Compound; Symmetry; Method; Result
Mg2InNbO6; C2/m, No. 12; ML-r2SCAN meta-GGA; hole effective mass 2.51 m0
Rb2Y4Nb3In2Cl23; R-3m, No. 166; ML-r2SCAN+rVV10; hole effective mass 7.0 m0
Rb2MnNp2S6; C2/m, No. 12; ML-r2SCAN+rVV10; hole effective mass 9.3 m0
Cs4LiSc9CrO19; C2/m, No. 12; ML-r2SCAN meta-GGA; hole effective mass 5.3 m0
Ba2GdPaO6; Fm-3m; ML-r2SCAN meta-GGA; hole effective mass 1.30 m0
AgZr(SiO3)2; C2/c; ML-r2SCAN meta-GGA; hole effective mass 12.4 m0
TlSnF3; R3c; ML-r2SCAN meta-GGA; hole effective mass 2.50 m0
LaBiO3; Cmcm; ML-r2SCAN meta-GGA; hole effective mass 1.98 m0
CsBaYCl6; P-1, No. 2; ML-r2SCAN+rVV10; hole effective mass 7.6 m0
Sr2InGaS5; Cmc21, No. 36; ML-r2SCAN+rVV10; hole effective mass 1.66 m0
AgAlSnS4; P-1, No. 2; ML-r2SCAN meta-GGA; hole effective mass 1.52 m0
Ba2BiBr; C2221, No. 20; ML-r2SCAN+rVV10; hole effective mass 1.42 m0
NaNiF3; Cmcm; ML-r2SCAN+U; hole effective mass 9.1 m0
Gd2SiO4Cr; Pbcm, No. 57; ML-r2SCAN meta-GGA; hole effective mass 1.97 m0
C2H6F3InSe; Pnma; ML-r2SCAN+rVV10; hole effective mass 2.92 m0
S12H16ClBr; P21, No. 4; ML-r2SCAN+rVV10; hole effective mass 9.8 m0
Ba5Bi4; Cmce, No. 64; ML-r2SCAN+rVV10; hole effective mass 0.63 m0
BaCuAlSe3; P63mc, No. 186; ML-r2SCAN+rVV10; hole effective mass 0.91 m0
NaMgBr3; R-3, No. 148; ML-r2SCAN+U; hole effective mass 3.09 m0
Zn2GeON2; I-4m2, No. 119; ML-HSE06 with spin-orbit coupling where it matters, averaged at 300 K, over all directions; average effective mass of holes with the HSE06 hybrid functional 1.19 m0
K2Ca3As4; P21/c, No. 14; ML-r2SCAN+rVV10; hole effective mass 1.34 m0
Sr2BiRuO6; P21/c, No. 14; ML-r2SCAN meta-GGA; hole effective mass 0.85 m0
Ca12H12Cl3NbO2; P-1; ML-r2SCAN+rVV10; hole effective mass 10.4 m0
Ca2MnCl6; P-31m; ML-r2SCAN+U+rVV10; hole effective mass 5.3 m0